Properties predicted by machine learning for materials that may not exist

We ran ML-DFT-r2SCAN on Rh and Ga on each other's sites in Rh3Ga [Pm-3m] (charge: 0) and found that its swap energy ΔE_swap for two nearby atoms is 0.72 eV.

We ran ML-r2SCAN with HSE06 band edges on a film of Ta2Si on H-terminated diamond(111) (remark: this method failed a lab check) and found that its electron barrier height is 4.75 eV.

We ran ML-DFT-PBEsol on L21 InAg2La and found that its modulus of elasticity in shear is 20.2 GPa.

When KNbO3/K0.5Ag0.5TaO3 on LaScO3(001) is calculated with an ML model of a dielectric-dependent hybrid + SOC (remark: this method failed a lab check), the conduction-band edge of K0.5Ag0.5TaO3 above that of KNbO3 is 0.71 eV.

We ran ML-r2SCAN with hybrid band edges on a-P0.8Hf0.2O2.4 deposited on GaN (remark: a learned potential made the glass; this method failed a lab check) and found that its conduction-band edge of P0.8Hf0.2O2.4 above that of GaN is 4.50 eV.

When CuSe [P63/mmc] is calculated with ML-r2SCAN+rVV10, the modulus of elasticity in shear is 18.6 GPa.

We ran ML-DFT-r2SCAN on SnHfLiS4 [Imma] and found that its heat of formation is -1.25 eV per atom.

When Ag3SbO2S2 [C2] is calculated with ML-DFT-HSE06, the predicted band-gap energy is 1.14 eV.

When Cd6Zn3Be2MgAs8 [Fmm2] is calculated with ML-DFT-r2SCAN, the ε∞ is 14.1.

When amorphous Zr–La–Si–O (21.6 at.% Zr, 9.4 at.% La, 3.8 at.% Si and 65.1 at.% O) is calculated with ML-r2SCAN+rVV10 (remark: a learned potential made the glass), the density (d) is 5.43 g/cm³.

We ran an ML model of a dielectric-dependent hybrid + SOC on PbHf0.25Sn0.75O3/BiAl0.25Sc0.75O3 on PbSnO3(001) (remark: this method failed a lab check) and found that its valence-band edge of PbHf0.25Sn0.75O3 above that of BiAl0.25Sc0.75O3 is -0.10 eV.

We ran ML-HSE06 + SOC on the Al0.5625Ga0.4375As0.75P0.25–ZnSe heterointerface, strained to GaAs (110) (remark: this method failed a lab check) and found that its conduction-band edge of ZnSe above that of Al0.5625Ga0.4375As0.75P0.25 is -0.27 eV.